ZrPdAs in #62
functional: ML-DFT-PBEsol
elastic shear modulus: 58 GPa

Ca$_{2}$MgMoO$_{6}$ in #14
functional: ML-r2SCAN+U
elastic shear modulus: 86 GPa

Mn3V4O11 in Pc
functional: ML-DFT-r2SCAN
elastic shear modulus: 71 GPa

NaLiZnTe2 in P3m1
functional: ML-r2SCAN+rVV10
elastic shear modulus: 16.2 GPa